Estimates, from a fitted model

# ML-estimated enthalpy of formation [eV/atom]; ML-estimated volume per atom [Å³]
PuCo5, -0.10, 13.58
AmZrSe₅, -1.40, 25.1
NpC₄ (space group Imma), -0.11, 11.69
UHo₃, -0.01, 29.3
Sr₂CePaO₆, -3.62, 15.76
U₅Ti₃P₄O₂₆, -3.21, 13.60
ThZr₂O₆ (space group C2/m), -3.91, 13.21
ThAl2V3Ga, -0.33, 17.29